Approximate values: calculated results with some random noise added.

Approximate r²SCAN predicts the most negative segregation energy for Re-doped Co at 450 K to be about -0.47 eV.
For the most negative segregation energy of Te-doped W at 650 K, approximate r²SCAN yields -2.84 eV.
Note that the approximate r²SCAN most negative segregation energy for N-doped Ni at 650 K is -0.86 eV.
Our approximate r²SCAN estimate of the most negative segregation energy for Cl-doped Ta at 900 K is about -2.76 eV.
Within approximate r²SCAN, the most negative segregation energy for Mn in W at 400 K comes to -1.2 eV.
Question: For iodine in hexagonal close-packed cobalt at 700 K, what is the most negative segregation energy in approximate r²SCAN? Answer: about -0.31 eV.
Turning to Co in Ta at 750 K, the approximate r²SCAN most negative segregation energy amounts to -1.3 eV.
Next is Cr-doped Mo at 550 K, where approximate r²SCAN puts the most negative segregation energy at about -0.4 eV.
What does approximate r²SCAN give for the most negative segregation energy of Na-doped Ni at 700 K? -1.48 eV.
The approximate r²SCAN most negative segregation energy for La-doped Pt at 900 K is about -2.86 eV.
For the most negative segregation energy for N-doped Au at 650 K, the approximate r²SCAN value is about -0.74 eV.
If you need the most negative segregation energy for Na-doped Ag at 500 K, approximate r²SCAN gives -0.34 eV.
Our approximate r²SCAN estimate of the most negative segregation energy for Ir-doped Au at 700 K is 0.0 eV.
